Formula  Space group  Theory  Cohesive energy [eV atom⁻¹]
Ac2YTe3F3  P2221  ML-r2SCAN+rVV10  5.59